Q: What does ML-r2SCAN give for SrCa2Sc6V2Pt (Imm2, No. 44)?
A: The estimated band gap is 0.00 eV.

Q: What does ML-r2SCAN give for a (101) slab of IrSn (Pnma, No. 62)?
A: The adsorption energy of H by r2SCAN is -0.73 eV.

Task: estimate the ML-r2SCAN+rVV10 result for AgBr6B2 (P-1, No. 2).
Answer: hole mass 4.0 m_e

Task: estimate the ML-r2SCAN+rVV10 result for RaIn4S7 (Pc, No. 7).
Answer: electron effective mass 0.28 m_e